In13Cs3P10 (No. 200); ML-HSE06; predicted E_gap 0.7 eV
SrGeO2Te (No. 63); ML-r²SCAN; electron effective mass m* 0.4 mₑ